Q: What does ML-r2SCAN give for the hexagonal Ti₂CuIn₃(101̄1) surface in No. 194?
A: The specific surface energy is 1.12 J m-2.